Values estimated by a neural network for real and hypothetical materials (not simulated directly)

ML-r2SCAN run on CaYPd2Si2 [P-3m1] finished: elastic constant (C13) = 54 GPa
ML-HSE06 run on Ag2MnGeS4 [I-42m], Mn_{Ge} (remark: further charges may be stable) finished: transition level below conduction band (0/-1) = 1.3 eV